Machine-learning estimates for known or invented materials (not calculations).

With ML-r2SCAN, we obtain for Ca2AlTiSi2O9F in P1 (at 300 K) an isochoric heat capacity of 2.54 MJ/(m³ K).
With ML-r2SCAN+U, we obtain for Mg6NiCoO8 in P4/mmm (at 300 K) an isochoric heat capacity of 3.35 MJ/(m³ K).
With ML-r2SCAN, we obtain for C$_{4}$H$_{18}$Ca$_{2}$Cl$_{4}$O$_{8}$ in #14 (T/K = 300) an isochoric heat capacity of 1.87 MJ/(m³ K).
Calculations on Ca$_{4}$Hf$_{2}$SeO$_{7}$ in #164 (T/K = 300) with ML-r2SCAN+U yield an isochoric heat capacity of 2.34 MJ/(m³ K).
With ML-r2SCAN, we obtain for Ni$_{2}$RuO$_{4}$(SeO$_{3}$) in #4 (T/K = 300) an isochoric heat capacity of 2.63 MJ/(m³ K).
Calculations on CsScCdTe$_{3}$ in #63 (T/K = 300) with ML-r2SCAN+rVV10 yield an isochoric heat capacity of 1.16 MJ/(m³ K).
Calculations on Ga₃LuP₄ in I-42m (at 300 K) with ML-r2SCAN yield an isochoric heat capacity of 1.69 MJ/(m³ K).
With ML-r2SCAN+U, we obtain for CaZn3Cu4Pt8O24 in Amm2 (at 300 K) an isochoric heat capacity of 2.79 MJ/(m³ K).
Calculations on BiSF in #62 (T/K = 300) with ML-r2SCAN+rVV10 yield an isochoric heat capacity of 2.04 MJ/(m³ K).
Calculations on Mg3Zn(OH)6Cl2 in R-3m (at 300 K) with ML-r2SCAN yield an isochoric heat capacity of 2.45 MJ/(m³ K).
With ML-r2SCAN, we obtain for Gd$_{4}$Zr$_{3}$O$_{12}$ in #1 (T/K = 300) an isochoric heat capacity of 2.48 MJ/(m³ K).
With ML-r2SCAN, we obtain for Sr$_{3}$Ga$_{3}$NSi$_{2}$O$_{14}$ in #150 (T/K = 300) an isochoric heat capacity of 2.25 MJ/(m³ K).
With ML-r2SCAN, we obtain for Sn2BP in I-42d (at 300 K) an isochoric heat capacity of 1.59 MJ/(m³ K).
With ML-r2SCAN+rVV10, we obtain for TlSBr in #62 (T/K = 300) an isochoric heat capacity of 1.38 MJ/(m³ K).
Calculations on KMnF3 in Pm-3m (at 300 K) with ML-r2SCAN+U yield an isochoric heat capacity of 2.52 MJ/(m³ K).
Calculations on ZrTe$_{4}$As$_{2}$S$_{14}$ in #14 (T/K = 300) with ML-r2SCAN yield an isochoric heat capacity of 1.46 MJ/(m³ K).